Output of a DFT surrogate for materials that may not exist (not first-principles results):

La$_{6}$CSe$_{5}$ (space group C2/m, no. 12)
functional: ML-HSE06
predicted band gap: 0.00 eV